Estimated by a model fitted to DFT

estimated HSE run on hexagonal La2O3 [P-3m1], missing O atom paired with Fe at the La position (v(O)–Fe(La)) (remark: shallow levels aren't counted) finished: transition level above valence band (-2/-3) = 4.82 eV
surrogate HSE run on α-SnO, interstitial F paired with La at the Sn position (F(i)–La(Sn)) finished: binding energy (positive if they attract) (Fermi level at the conduction band's bottom) = 0.36 eV
ML-estimated HSE run on monoclinic HfO2 [P21/c], interstitial Li paired with Be at the Hf position (Li(i)–Be(Hf)) finished: binding energy (positive if they attract) (Fermi level at mid-gap) = 1.81 eV
surrogate HSE run on 4H-SiC [P63mc], vacancy-assisted diffusion of substitutional Sn on C sites, q=-2 finished: migration barrier = 4.69 eV
ML-r²SCAN run on wurtzite GaN [P63mc], diffusion of interstitial Ni, q=+3 finished: migration barrier = 1.52 eV
ML-estimated HSE run on monoclinic ZrO2 [P21/c], Cl at the O position paired with Be at the Zr position (Cl(O)–Be(Zr)) (remark: shallow levels aren't counted) finished: transition level below conduction band (+1/-1) = 3.89 eV
surrogate HSE run on zinc-blende ZnSe, missing Zn atom paired with P at the Se position (v(Zn)–P(Se)) (remark: shallow levels aren't counted) finished: transition level below conduction band (+1/-1) = 1.7 eV
estimated HSE run on α-quartz GeO2 [P3121], Si at the Ge position paired with Cl at the O position (Si(Ge)–Cl(O)) finished: binding energy (positive if they attract) (Cl_O(+1) + Si_Ge(0) → Cl_O–Si_Ge(+1)) = -0.2 eV
ML-estimated HSE run on sapphire (Al2O3), interstitial Cu paired with Hf at the Al position (Cu(i)–Hf(Al)) finished: binding energy (positive if they attract) (Hf_Al(0) + Cu_i(-1) → Hf_Al–Cu_i(-1)) = 1.84 eV
ML-HSE run on CuAu-type In0.5Ga0.5As, interstitial Cr paired with Se at the As position (Cr(i)–Se(As)), ordered mixed crystal finished: binding energy (positive if they attract) (Se_As(+1) + Cr_i(+1) + e⁻ → Se_As–Cr_i(+1)) = -0.16 eV
surrogate HSE run on β-Ga2O3 [C2/m], Fe at the Ga position paired with B at the Ga position (Fe(Ga)–B(Ga)) (remark: shallow levels aren't counted) finished: transition level above valence band (+2/+1) = 0.33 eV
ML-predicted HSE run on MgO [Fm-3m], Li on Mg's site next to Sb on Mg's site (remark: shallow levels aren't counted) finished: transition level above valence band (+2/+1) = 3.27 eV